Rough figures, taken from calculations and perturbed at random.

With approximate r2SCAN meta-GGA, the energy at the N site in the sixth atomic layer of GaN relative to the main interface site for the Al0.25Ga0.75N/GaN(0001) heterostructure with an interfacial N atom replaced by Bi (sheet concentration of 2.85×10¹⁴ atoms/cm²) is 0.06 eV.
With approximate HSE06 with spin–orbit coupling, the conduction-band edge of In0.3125Al0.6875As0.875Sb0.125 above that of In0.875Al0.125As for In0.875Al0.125As/In0.3125Al0.6875As0.875Sb0.125, (001) orientation, at the in-plane lattice constant of InP is about 0.95 eV.
The approximate r2SCAN meta-GGA data give the monovacancy formation energy for migration of the Pt_Ti–V_Ti pair in hcp titanium (#194) as 2.4 eV.
If approximate r2SCAN+rVV10 is used for a stack of two Sb2Te2Se monolayers (remark: this method failed a lab check: work of separation), the resulting separation energy per unit area is about 0.6 J m⁻².
Within the approximate r2SCAN meta-GGA approximation, the 3D migration barrier for migration of the Sn_Al–V_Al pair in aluminum (Al) takes the value about 0.9 eV.
For a complex of an indium-on-tin substitution and a gallium-on-tin substitution in tetragonal rutile stannic oxide (remark: the host may rearrange around Ga_Sn–In_Sn(0)), the binding energy E_b (positive means attraction) for neutral pair from neutral constituents at the approximate HSE06 hybrid DFT level of theory is 1.04 eV.
The value we adopt for the approximate r2SCAN+rVV10 with HSE06 band edges valence-band edge of MoS2 above that of BiBrTe of BiBrTe on MoS2 (remark: this method failed a lab check: barrier for holes) is -0.29 eV.
With the approximate r2SCAN meta-GGA functional, the work of adhesion W_ad for rigid separation for crystalline Ta3WN4 in contact with a-Al2O3, with 4.5 O/nm² at the interface (remark: a learned potential made the glass) works out to about 2.7 J m⁻².
System: the osmium(0001)–tantalum nitride (001) (rock salt type) interface; functional: approximate r2SCAN+rVV10; interface separation energy: 4.1 J m⁻².
In the case of migration of the W_Al–V_Al pair in aluminum (Al), the diffusion activation energy Q from approximate r2SCAN meta-GGA is 3.64 eV.
Approximate HSE06 hybrid DFT 3D migration barrier for lithium interstitial migration in ordered zinc-blende Si0.5Ge0.5 (#216, +1 charge state): about 0.1 eV.
Property: 3D migration barrier; system: sulfur interstitial migration in bixbyite scandia (#206, +2 charge state); approximate r2SCAN meta-GGA value: about 0.77 eV.
